Machine-learning estimates, not calculations

## monoclinic HfO2, H at an interstitial site next to a single Co interstitial
ML-predicted HSE06 results
remark: shallow levels aren't counted
transition level above valence band (+3/+2): 2.45 eV